Neural-network predictions (not calculations).

CuYO2 [P6_3/mmc, No. 194], hydrogen in an interstitial position / ML-HSE06 (remark: further charges may be stable) / (+/0) charge transition level above the VBM 1.49 eV
SiC [F-43m, No. 216], nitrogen-for-carbon substitution / ML-r²SCAN with HSE06 band edges (remark: further charges may be stable) / (+/0) charge transition level above the VBM 2.20 eV
GeSe [Pnma], N on Ge's site / ML-DD-RSH-CAM (remark: further charges may be stable) / (+/0) charge transition level above the VBM 0.31 eV
ZnSrAsF [P4/nmm, No. 129], aluminum-for-zinc substitution / ML-HSE06 (remark: further charges may be stable) / (+/0) charge transition level above the VBM 1.46 eV
V2TiSrO8 [P1, No. 1], vacant oxygen site / ML-r²SCAN with HSE06 band edges (remark: further charges may be stable) / (+/0) charge transition level above the VBM 3.84 eV
CaSnAs2O8 [C2/c, No. 15], iodine-for-oxygen substitution / ML-DD-RSH-CAM (remark: further charges may be stable) / (+/0) charge transition level above the VBM 5.15 eV
AgCsO [I4/mmm, No. 139], hydrogen in an interstitial position / ML-DD-RSH-CAM (remark: further charges may be stable) / (+/0) charge transition level above the VBM 3.14 eV
ZnMgTe2 [I-42d, No. 122], tellurium antisite on the zinc site / ML-r²SCAN+rVV10 with HSE06 band edges (remark: further charges may be stable) / (+/0) charge transition level above the VBM 0.65 eV
LaKTe2 [R-3m, No. 166], fluorine-for-tellurium substitution / ML-HSE06 (remark: further charges may be stable) / (+/0) charge transition level above the VBM 2.15 eV
keutschite (Cu2AgAsS4), manganese-for-copper substitution / ML-r²SCAN with HSE06 band edges (remark: further charges may be stable) / (+/0) charge transition level above the VBM 1.12 eV
SnCdSbP [Cc, No. 9], tin antisite on the cadmium site / ML-r²SCAN with HSE06 band edges (remark: further charges may be stable) / (+/0) charge transition level above the VBM 0.59 eV
MoBa2O5 [P4mm, No. 99], vacant oxygen site / ML-DD-RSH-CAM (remark: further charges may be stable) / (+/0) charge transition level above the VBM 4.73 eV
Ra3Nb2O18P4 [Cmce, No. 64], interstitial oxygen / ML-r²SCAN with HSE06 band edges (remark: further charges may be stable) / (+/0) charge transition level above the VBM 1.33 eV
Cd2Zn2PSe2Br [Pc], Br vacancy / ML-DD-RSH-CAM (remark: further charges may be stable) / (+/0) charge transition level above the VBM 2.31 eV
NbLuO4 [I4_1/a, No. 88], tungsten-for-niobium substitution / ML-r²SCAN with HSE06 band edges (remark: further charges may be stable) / (+/0) charge transition level above the VBM 4.01 eV
La10Se19 [P4_2/n, No. 86], chlorine-for-selenium substitution / ML-HSE06 (remark: further charges may be stable) / (+/0) charge transition level above the VBM 1.02 eV